Surrogate-model predictions

compound  theory  remark  work of separation [J/m²]
zinc fluoride (110) (P4_2/mnm) grown on Cu2CdSnTe4(101) (I-42m)  ML-estimated r2SCAN+rVV10  -  0.65
Ga(010) on BaF2(110) (fluorite structure)  ML-estimated r2SCAN+rVV10  this method failed a lab check: a work of adhesion's change between two substrates  0.4
Pm-3m LiTl(110) on Pm-3n W(110)  ML-estimated r2SCAN+rVV10  -  2.59
Pm-3n Mo3Si(100) on Fd-3m MgIn2S4(100)  ML-estimated r2SCAN+rVV10  this method failed a lab check: work of separation  2.14
pentavanadium trisilicide (110) (I4/mcm) grown on barium zirconate (110) (Pm-3m)  ML-estimated r2SCAN+rVV10  this method failed a lab check: work of separation  2.05
cuprous oxide (111) (Pn-3m) grown on tin monosulfide (100) (Pnma)  ML-estimated r2SCAN+rVV10  -  0.85
C2/m TaAs2(10-1) on R-3c Cr2O3(0001)  ML-estimated r2SCAN+rVV10  this method failed a lab check: work of separation  0.83
Fd-3m YRh2(100) on Fm-3m Cs2TeBr6(100)  ML-estimated r2SCAN+rVV10  this method failed a lab check: work of separation  0.61
Fm-3m PrH2(110) on P21/m ZrTe3(10-1)  ML-estimated r2SCAN+rVV10  -  1.64
Ir2Si(001) (Pnma) grown on Ca3AsN(100) (Pnma)  ML-estimated r2SCAN+rVV10  this method failed a lab check: work of separation  2.02
thallium(10-10) (P6_3/mmc) grown on barium metasilicate (001) (P2_12_12_1)  ML-estimated r2SCAN+rVV10  this method failed a lab check: work of separation  0.5
Sc3InN(100) (Pm-3m) grown on lead selenide (100) (Fm-3m)  ML-estimated r2SCAN+rVV10  this method failed a lab check: work of separation  2.03
palladium(111) (Fm-3m) grown on Zr9S2(001) (I4_1/amd)  ML-estimated r2SCAN+rVV10  -  4.92
indium(101) (I4/mmm) grown on dicobalt boride (101) (I4/mcm)  ML-estimated r2SCAN+rVV10  -  2.44
lanthanum(111) (Fm-3m) grown on Cr5B3(112) (I4/mcm)  ML-estimated r2SCAN+rVV10  -  3.56
cadmium(0001) bonded to boron nitride (0001) (layered boron nitride structure)  ML-estimated r2SCAN+rVV10  this method failed its lab check  0.29